Machine-learning estimates, not calculations

Calculations on P4/mmm CoPt(100) on Fd-3m LaRh2(100) with estimated r2SCAN+rVV10 yield a work of separation of 3.73 J/m².
Calculations on CuAu₃(100) deposited on α-W(110) with estimated r2SCAN+rVV10 yield a work of separation of 4.07 J/m².
With estimated r2SCAN+rVV10, we obtain for PrHg(110) deposited on Bi₂O₂Se(101) (remark: this method failed a lab check: work of separation) a work of separation of 1.8 J/m².
Calculations on a Ca(001) coating on rock salt-structured HfC(001) with estimated r2SCAN+rVV10 (remark: this method has passed no lab check, and failed one on pairs that react) yield a work of separation of 1.58 J/m².
With estimated r2SCAN+rVV10, we obtain for Fm-3m Co2MnSi(211) on Pnma ZrPtGe(001) a work of separation of 3.7 J/m².
Calculations on MoP(101̄0) deposited on OsSi(110) with estimated r2SCAN+rVV10 (remark: this method failed a lab check: work of separation) yield a work of separation of 2.86 J/m².
Calculations on a Ta(110) coating on X2 oxyorthosilicate-structured Y₂SiO₅(1̄11) with estimated r2SCAN+rVV10 (remark: this method failed a lab check: a work of adhesion's change between two substrates) yield a work of separation of 1.58 J/m².
With estimated r2SCAN+rVV10, we obtain for Ni₂In₃(101̄0) deposited on Mo₂N(100) a work of separation of 2.64 J/m².
With estimated r2SCAN+rVV10, we obtain for ZnGa₂Se₄(100) deposited on CuCl(100) a work of separation of 0.55 J/m².
With estimated r2SCAN+rVV10, we obtain for Fm-3m Al(111) on Pm-3m CsPbCl3(110) (remark: this method failed a lab check: work of separation) a work of separation of 0.35 J/m².
With estimated r2SCAN+rVV10, we obtain for Pb₂OClF(010) deposited on YCuS₂(100) a work of separation of 0.7 J/m².
Calculations on CuS(0001) deposited on Tl(101̄0) with estimated r2SCAN+rVV10 yield a work of separation of 1.07 J/m².
With estimated r2SCAN+rVV10, we obtain for In(001) deposited on WSi₂(110) a work of separation of 1.78 J/m².
With estimated r2SCAN+rVV10, we obtain for RuAl(100) deposited on Gd₂BiO₂(103) a work of separation of 2.84 J/m².
Calculations on RbHoSe₂(101̄4) deposited on RbErS₂(101̄4) with estimated r2SCAN+rVV10 yield a work of separation of 0.95 J/m².
Calculations on RbDyO₂(101̄4) deposited on SrS(100) with estimated r2SCAN+rVV10 yield a work of separation of 0.47 J/m².
Calculations on Cmcm ZrSi(111) on P-3m1 MgCl2(0001) with estimated r2SCAN+rVV10 (remark: this method failed a lab check: work of separation) yield a work of separation of 0.27 J/m².
With estimated r2SCAN+rVV10, we obtain for Fm-3m Cs2PtCl6(111) on P-3m1 CaMg2Bi2(0001) a work of separation of 0.56 J/m².
Calculations on LuMg(110) deposited on NbIr₃(100) with estimated r2SCAN+rVV10 yield a work of separation of 4.82 J/m².
Calculations on TaO₂(100) deposited on TaAs₂(101̄) with estimated r2SCAN+rVV10 yield a work of separation of 0.77 J/m².
With estimated r2SCAN+rVV10, we obtain for ZrW₂(111) deposited on ScPt₃(100) a work of separation of 5.51 J/m².
With estimated r2SCAN+rVV10, we obtain for an Ag(111) coating on antifluorite-structured Li₂O(111) (remark: this method failed a lab check: a work of adhesion's change between two substrates) a work of separation of 0.59 J/m².
With estimated r2SCAN+rVV10, we obtain for P6/mmm LaCu2(0001) on P63/mmc Cr2AlC(0001) a work of separation of 3.75 J/m².
With estimated r2SCAN+rVV10, we obtain for Ni₃N(0001) deposited on KErTe₂(0001) (remark: this method failed a lab check: work of separation) a work of separation of 0.58 J/m².